Machine-learning estimates, not calculations

SiC (No. 216), Mn diffusing interstitially, 3C, charge state +3 by estimated r2SCAN => migration barrier 3.22 eV
monoclinic HfO2 (P21/c), Se on O's site next to Ti on Hf's site by ML-HSE06 => binding energy (positive if they attract) (Se_O(0) + Ti_Hf(0) → Se_O–Ti_Hf(0)) 0.75 eV
low quartz (SiO2), (Zn_Si + Ag_Si) complex by ML-estimated HSE06 => binding energy (positive if they attract) (Fermi level at mid-gap) -1.21 eV
monoclinic ZrO2 (No. 14), (Ga_Zr + Fe_Zr) complex by surrogate HSE06 => binding energy (positive if they attract) (Fe_Zr(+1) + Ga_Zr(0) → Fe_Zr–Ga_Zr(+1)) 0.49 eV
bixbyite In2O3 (No. 206), (Vac_O + W_In) complex by ML-estimated HSE06 => binding energy (positive if they attract) (W_In(+3) + v_O(+2) → W_In–v_O(+5)) -1.79 eV
diamond cubic Si (Fd-3m), Mg on Si's site next to Sn on Si's site by ML-HSE06 (remark: shallow levels aren't counted) => transition level above valence band (0/-1) 0.69 eV
zinc blende ZnS (No. 216), (Vac_S + P_Zn) complex by surrogate HSE06 (remark: shallow levels aren't counted) => transition level above valence band (+1/0) 2.08 eV
wurtzite AlN (No. 186), (S_N + Cd_Al) complex by estimated HSE06 => binding energy (positive if they attract) (Fermi level at the valence band's top) 0.06 eV
HfZrO4 (Pc), B on Hf's site next to a vacancy of O, an ordered alloy by surrogate HSE06 => binding energy (positive if they attract) (Fermi level at the host's own trapped hole's level) 0.92 eV
beta-Ga2O3, (Ta_Ga + Sr_Ga) complex by ML-estimated HSE06 (remark: shallow levels aren't counted) => transition level above valence band (0/-1) 4.18 eV
aluminum oxide Al2O3 (No. 12), Cd diffusing interstitially, θ-phase, charge state +2 by estimated r2SCAN => migration barrier 0.81 eV
gallium nitride GaN (No. 186), Cu diffusing interstitially, wurtzite, charge state +2 by ML-estimated r2SCAN => migration barrier 0.8 eV